# Values estimated by a neural network for real and hypothetical materials (not first-principles results)

[ML-r2SCAN+U] Sr6LuMn(BO3)6 (space group P-1), at 300 K: κ_lat without phonon-isotope scattering = 2.0 W m-1 K-1
[ML-r2SCAN meta-GGA] TiPt3/O-terminated diamond(110): energy per unit interface area = 0.0 J m⁻²
[ML-r2SCAN+rVV10 with HSE06 band edges] single-layer GaTe on an As(01-12) electrode (remark: this method failed a lab check): electron Schottky barrier = 0.8 eV
[ML-r2SCAN meta-GGA] Hf (space group P63/mmc), dilute Ga solute: solution energy relative to the elemental solute = -0.6 eV
[ML-r2SCAN meta-GGA] Rb2ZnZrSeS3 (space group Cm), (010) surface: ionization potential (IP) = 4.8 eV
[ML-r2SCAN+U] RuTa2O6 (space group P42/mnm, #136): hole eff. mass = 3 mₑ
[ML-r2SCAN+rVV10 and HSE06] ThGe3I6Br3 (space group P63/m): ε(0) = 20
[ML-r2SCAN meta-GGA] MnFe3N4 (space group Pmc21, #26), (021)-oriented surface: electron work function = 4.5 eV
[ML-r2SCAN meta-GGA] YB2/SiGe(100): energy per unit interface area = 0.8 J m⁻²
[ML-HSE06 hybrid DFT] amorphous Al39Si33Sc28 oxide (remark: a learned potential made the glass): estimated energy gap including band tails = 5.5 eV
[an ML model of the study of a defect (r2SCAN, against HSE06's band edges)] ordered AgGaSe0.5S1.5 (space group C2, #5), F(Se) center (remark: further charges may be stable): ΔE_f of the defect at midgap under optimal growth conditions for its formation = 1.2 eV
[ML-r2SCAN meta-GGA] Na6LaAs2N (space group P63mc, #186) (remark: without LO-TO splitting): highest Γ-point phonon frequency = 436 cm^-1